Output of a DFT surrogate for possibly hypothetical materials:

Crystal & Theory & Remark & Young's modulus (Y) [GPa] \\
\hline
amorphous Sn0.46Zn0.31B0.23O1.575 & ML-r2SCAN+rVV10 & a learned potential made the glass & 106 \\
amorphous Si-N-H (12 at.% N and 7 at.% H, balance Si, density 2.355 g/cm³) & ML-r2SCAN+rVV10 & a learned potential made the glass & 118 \\